- amorphous Sn0.38Ga0.34Zn0.28Ox: ML-r2SCAN meta-GGA (remark: a learned potential made the glass) static dielectric constant 14
- SiTa gate on a-ZrO2: ML-r2SCAN meta-GGA (remark: a learned potential made the glass; this method failed a lab check) effective work function 4.0 eV
- amorphous Hf0.71Nb0.17Sc0.08Zr0.04Ox: ML-r2SCAN+rVV10 (remark: a learned potential made the glass) density 8.1 g/cm³
- SSe2Y2 [C2/m]: ML-r2SCAN+rVV10 hole mass 0.8 m_e
- Cu2ZnSiTe3S [Cm], N on S's site: ML-r2SCAN with HSE06 band edges (remark: further charges may be stable) transition level above valence band (0/-1) 0.0 eV
- P-6m2 WN(0001) on Pm-3m BaSnO3(110): ML-r2SCAN+rVV10 (remark: this method failed a lab check) work of separation 3.4 J/m²
- In2Ge2O7(010) covered by V2AlC(0001): ML-r2SCAN+rVV10 with HSE06 band edges (remark: this method failed a lab check) electron barrier -0.1 eV
- SSe35W18 [P3m1], temperature: 300: ML-r2SCAN+rVV10 mean lattice thermal conductivity with one isotope of each element at 300 K by the Boltzmann equation in r2SCAN 32 W/(m K)